Estimates for ideal, clean interfaces

hexagonal Sc₅Ge₃(101̄0)/trigonal Ag₂F(011̄1)
functional: surrogate r²SCAN+rVV10
work of separation W_sep: 3.44 J/m^2

bct In(101)/rhombohedral ZnSnF₆(011̄2)
functional: surrogate r²SCAN+rVV10
remark: this method failed a lab check: work of separation
work of separation W_sep: 0.43 J/m^2

Cd(0001)/TiAl-terminated Ti₃AlN(001) stack
functional: surrogate r²SCAN+rVV10
remark: this method has passed no lab check, and failed one on pairs that react
work of separation W_sep: 1.72 J/m^2

orthorhombic CaAg(010)/face-centered cubic Pt(110)
functional: surrogate r²SCAN+rVV10
work of separation W_sep: 3.8 J/m^2

cubic SrTiO₃(110)/rhombohedral RbLaO₂(101̄4)
functional: surrogate r²SCAN+rVV10
work of separation W_sep: 0.61 J/m^2

hexagonal SrAg₅(112̄1)/cubic LaRu₂(111)
functional: surrogate r²SCAN+rVV10
work of separation W_sep: 2.08 J/m^2

orthorhombic TaNi₃(010)/tetragonal CuAu(001)
functional: surrogate r²SCAN+rVV10
work of separation W_sep: 4.27 J/m^2

cubic ScPt(110)/cubic ScSb(100)
functional: surrogate r²SCAN+rVV10
work of separation W_sep: 1.59 J/m^2

Pm-3m Ni3Ge(111) on P-3m1 PtSe2(0001)
functional: surrogate r²SCAN+rVV10
work of separation W_sep: 1.31 J/m^2

orthorhombic CuSe₂(101)/tetragonal PdS(101)
functional: surrogate r²SCAN+rVV10
remark: this method failed a lab check: work of separation
work of separation W_sep: 0.75 J/m^2

D03-ordered Fe₃Al(100)/cubic Laves phase PrMg₂(100)
functional: surrogate r²SCAN+rVV10
work of separation W_sep: 2.99 J/m^2

Ag(001) on In2O3(110) (bixbyite structure)
functional: surrogate r²SCAN+rVV10
remark: this method failed a lab check: a work of adhesion's change between two substrates
work of separation W_sep: 1.27 J/m^2

cubic ZnGa₂O₄(110)/α-Ge₃N₄(101̄0)
functional: surrogate r²SCAN+rVV10
work of separation W_sep: 2.57 J/m^2

orthorhombic Ru₅Si₃(010)/orthorhombic Na₃AgO₂(110)
functional: surrogate r²SCAN+rVV10
remark: this method failed a lab check: work of separation
work of separation W_sep: 1.89 J/m^2

cubic Ta₃Al₂C(110)/cubic RuAl(110)
functional: surrogate r²SCAN+rVV10
work of separation W_sep: 4.26 J/m^2

orthorhombic Bi₂TeO₆(010)/tetragonal BiOF(001)
functional: surrogate r²SCAN+rVV10
work of separation W_sep: 1.06 J/m^2

half-Heusler TaRuSb(110)/cubic Bi₂Sn₂O₇(110)
functional: surrogate r²SCAN+rVV10
work of separation W_sep: 1.87 J/m^2

Pnma TiSi(001) on R-3 BiI3(0001)
functional: surrogate r²SCAN+rVV10
remark: this method failed a lab check: work of separation
work of separation W_sep: 0.72 J/m^2

hexagonal Co(0001)/cubic GaP(111)B
functional: surrogate r²SCAN+rVV10
remark: this method failed a lab check: work of separation
work of separation W_sep: 2.91 J/m^2

tetragonal Ta₂Se(001)/tetragonal Ta₄N₅(001)
functional: surrogate r²SCAN+rVV10
work of separation W_sep: 1.07 J/m^2

tetragonal BaO₂(001)/tetragonal KN₃(001)
functional: surrogate r²SCAN+rVV10
work of separation W_sep: 0.37 J/m^2

Ir(111)/rutile-structured SiO₂(110) stack
functional: surrogate r²SCAN+rVV10
remark: this method failed a lab check: a work of adhesion's change between two substrates
work of separation W_sep: 0.82 J/m^2

fcc Cu(110)/half-Heusler YNiSb(110)
functional: surrogate r²SCAN+rVV10
remark: this method failed a lab check: work of separation
work of separation W_sep: 2.56 J/m^2

cubic Fe₄N(100)/L12 NbRh₃(110)
functional: surrogate r²SCAN+rVV10
work of separation W_sep: 4.58 J/m^2

tetragonal MgF₂(101)/orthorhombic YFeO₃(110)
functional: surrogate r²SCAN+rVV10
work of separation W_sep: 1.58 J/m^2

I4/mmm In(101) on Fm-3m LaH2(110)
functional: surrogate r²SCAN+rVV10
work of separation W_sep: 1.3 J/m^2

hexagonal NiSb(0001)/full-Heusler Co₂FeAl(100)
functional: surrogate r²SCAN+rVV10
work of separation W_sep: 3.33 J/m^2

cubic Laves phase YRh₂(111)/cubic LuS(100)
functional: surrogate r²SCAN+rVV10
work of separation W_sep: 2.04 J/m^2

tetragonal NbRu(101)/trigonal Nd₂O₂Se(011̄1)
functional: surrogate r²SCAN+rVV10
remark: this method failed a lab check: work of separation
work of separation W_sep: 1.74 J/m^2

R-3m KLaTe2(0001) on F-43m GaN(110)
functional: surrogate r²SCAN+rVV10
work of separation W_sep: 0.37 J/m^2

hexagonal AlB₂(0001)/orthorhombic Rb₂S₃(010)
functional: surrogate r²SCAN+rVV10
remark: this method failed a lab check: work of separation
work of separation W_sep: 1.65 J/m^2

CrB-type TaB(010)/trigonal Ti₂O(011̄1)
functional: surrogate r²SCAN+rVV10
work of separation W_sep: 4.23 J/m^2